Machine-learning estimates, not calculations

Q: What does surrogate r²SCAN+rVV10 give for a film of TaB$_2$(10$\bar{1}$2) on FeGa$_3$(101) (remark: this method failed a lab check: work of separation)?
A: The ideal work of separation is 4 J/m2.

Q: What does surrogate r²SCAN+rVV10 give for a film of PdTe(0001) on TiN(100)?
A: The ideal work of separation is 1.6 J/m2.